Estimates for ideal, clean interfaces

MgB4(100) (Pnma) on PbS(111) (Fm-3m) by ML-predicted r²SCAN+rVV10 -> work of separation 0.98 J m-2
Sc5Si3(0001) (P63/mcm) on Pt2B(0001) (P63/mmc) by ML-predicted r²SCAN+rVV10 -> work of separation 3.75 J m-2
TmTl(110) (Pm-3m) on Nb5Ge3(211) (I4/mcm) by ML-predicted r²SCAN+rVV10 -> work of separation 2.52 J m-2
YSb(100) (Fm-3m) on Cu2GeTe3(010) (Imm2) by ML-predicted r²SCAN+rVV10 -> work of separation 0.71 J m-2
Fm-3m ErAs(100) on I4/mcm Zr2Ni(211) by ML-predicted r²SCAN+rVV10 -> work of separation 2.34 J m-2
Hf5Si3(0001) (P63/mcm) on AgScSe2(10-10) (P-3m1) by ML-predicted r²SCAN+rVV10 (remark: this method failed a lab check: work of separation) -> work of separation 2.38 J m-2
P63/mmc Cd(10-11) on F-43m BP(110) by ML-predicted r²SCAN+rVV10 (remark: this method failed a lab check: work of separation) -> work of separation 1.31 J m-2
BaMgF4(010) (Cmc21) on ErAuSn(110) (F-43m) by ML-predicted r²SCAN+rVV10 -> work of separation 0.83 J m-2
Ti3AlN(100) (Pm-3m) on NbGa3(112) (I4/mmm) by ML-predicted r²SCAN+rVV10 -> work of separation 2.82 J m-2
LaZn(111) (Pm-3m) on GaS(0001) (P63/mmc) by ML-predicted r²SCAN+rVV10 (remark: this method failed a lab check: work of separation) -> work of separation 0.77 J m-2
Na3AgO2(001) (Ibam) on GaP(100) (F-43m) by ML-predicted r²SCAN+rVV10 -> work of separation 1.17 J m-2
TaN(10-11) (P-62m) on TaIr3(110) (Pm-3m) by ML-predicted r²SCAN+rVV10 -> work of separation 4.16 J m-2
P-43m Cu3TaS4(110) on P21/c Ba2TiO4(10-1) by ML-predicted r²SCAN+rVV10 -> work of separation 1.02 J m-2
TbMg(110) (Pm-3m) on Rh(110) (Fm-3m) by ML-predicted r²SCAN+rVV10 -> work of separation 4.52 J m-2
P63/mmc Ti(0001) on Pnma SrCaGe(100) by ML-predicted r²SCAN+rVV10 (remark: this method failed a lab check: work of separation) -> work of separation 1.46 J m-2
La4Ti3O12(10-14) (R-3) on BiOBr(001) (P4/nmm) by ML-predicted r²SCAN+rVV10 -> work of separation 0.33 J m-2
AuSn(10-10) (P63/mmc) on CdS(10-10) (P63mc) by ML-predicted r²SCAN+rVV10 (remark: this method failed a lab check: work of separation) -> work of separation 0.61 J m-2
Fm-3m La(100) on Fm-3m BaTe(100) by ML-predicted r²SCAN+rVV10 (remark: this method failed a lab check: work of separation) -> work of separation 0.8 J m-2
MoC(10-10) (P-6m2) on VIr3(110) (Pm-3m) by ML-predicted r²SCAN+rVV10 -> work of separation 5.41 J m-2
Pnma Nb2C(100) on Cmcm V2B3(010) by ML-predicted r²SCAN+rVV10 -> work of separation 4.78 J m-2
NbPd3(001) (I4/mmm) on HgCdTe2(100) (P-4m2) [zincblende (110)] by ML-predicted r²SCAN+rVV10 (remark: this method failed a lab check: work of separation) -> work of separation 2.14 J m-2
F-43m AlSb(111)A on R-3m SmSI(0001) by ML-predicted r²SCAN+rVV10 -> work of separation 0.29 J m-2
PrPt2(110) (Fd-3m) on Si(110) (Fd-3m) by ML-predicted r²SCAN+rVV10 (remark: this method failed a lab check: work of separation) -> work of separation 3.2 J m-2
YIr2(110) (Fd-3m) on CaF2(110) (Fm-3m) by ML-predicted r²SCAN+rVV10 (remark: this method failed a lab check: work of separation) -> work of separation 1.16 J m-2
IrGe4(0001) (P3121) on ZrCoBi(110) (F-43m) by ML-predicted r²SCAN+rVV10 (remark: this method failed a lab check: work of separation) -> work of separation 2.31 J m-2
Pd3Sn(100) (Pm-3m) on BiInO3(010) (Pna21) by ML-predicted r²SCAN+rVV10 (remark: this method failed a lab check: work of separation) -> work of separation 1.5 J m-2
Dy2O2Te(102) (I4/mmm) on CaZn2P2(10-11) (P-3m1) by ML-predicted r²SCAN+rVV10 -> work of separation 0.85 J m-2
Pb(111)/niobium monoxide-type NbO(110) interface by ML-predicted r²SCAN+rVV10 (remark: this method has passed no lab check, and failed one on pairs that react) -> work of separation 1.84 J m-2
WC(11-20) (P-6m2) on AgCoO2(0001) (P63/mmc) by ML-predicted r²SCAN+rVV10 (remark: this method failed a lab check: work of separation) -> work of separation 2.71 J m-2
LaNi2(100) (Fd-3m) on NiGe(001) (Pnma) by ML-predicted r²SCAN+rVV10 -> work of separation 2.98 J m-2
NbB(010) (Cmcm) on CoAl(100) (Pm-3m) by ML-predicted r²SCAN+rVV10 -> work of separation 5.48 J m-2
Ga2AsP(100) (P-4m2) [zincblende (110)] on Sb2Se3(100) (Pnma) by ML-predicted r²SCAN+rVV10 -> work of separation 0.4 J m-2